Approximate values: calculated results with some random noise added.

Method: approximate HSE; property: association energy (neutral defects, isolated defects minus complex); structure: a Hf-on-Al substitution paired with a Li-on-Al substitution (Hf_Al–Li_Al) in wurtzite aluminium nitride (#186); value: about 4.4 eV.
Within approximate HSE, the association energy (neutral defects, isolated defects minus complex) for Zr on Si's site next to interstitial Na in alpha-quartz SiO2 (P3221) comes to about 1.10 eV.
Q: What is the approximate HSE association energy (neutral defects, isolated defects minus complex) for a S-on-As substitution paired with a Zn-on-Ga substitution (S_As–Zn_Ga) in CuAu-I ordered In0.5Ga0.5As (#115, modeled as an ordered alloy)? A: 0.75 eV.
Using approximate HSE, we find that the association energy (neutral defects, isolated defects minus complex) for a Sn-on-Ga substitution paired with an As vacancy (Sn_Ga–V_As) in cubic gallium monoarsenide (remark: Sn_Ga–v_As can rearrange into a lower defect; v_As can rearrange into a lower defect) is about 1.73 eV.
For a system consisting of a Mg-on-Si substitution paired with a P-on-Si substitution (Mg_Si–P_Si) in α-quartz silicon(IV) oxide (remark: the host may rearrange around Mg_Si(0)), the approximate HSE association energy (neutral defects, isolated defects minus complex) is 6.8 eV.
The entry for a Cd-on-Ga substitution paired with a Ga vacancy (Cd_Ga–V_Ga) in zinc-blende gallium monophosphide (#216) (remark: Cd_Ga–v_Ga(0) can rearrange into a lower defect; the host may rearrange around Cd_Ga–v_Ga(0); Cd_Ga–v_Ga can rearrange into a lower defect; v_Ga can rearrange into a lower defect) records the approximate HSE association energy (neutral defects, isolated defects minus complex) as about 2.33 eV.
In approximate HSE, the association energy (neutral defects, isolated defects minus complex) associated with a Cl-on-Se substitution paired with a Cl-on-Se substitution (Cl_Se–Cl_Se) in sphalerite zinc monoselenide (remark: the host may rearrange around Cl_Se–Cl_Se(0)) is 0.61 eV.
